Predictions of a model fitted to DFT for real and hypothetical materials (not calculations)

Calculations on Bi<sub>9</sub>K<sub>23</sub>O<sub>24</sub> (001) (space group No. 8) with ML-r2SCAN+rVV10 yield an E<sub>SS</sub> − E<sub>V</sub> (filled surface states) of 0.180 eV.
With ML-r2SCAN, we obtain for Sr<sub>4</sub>OS<sub>3</sub> (010) (space group No. 31) an E<sub>SS</sub> − E<sub>V</sub> (filled surface states) of 0.365 eV.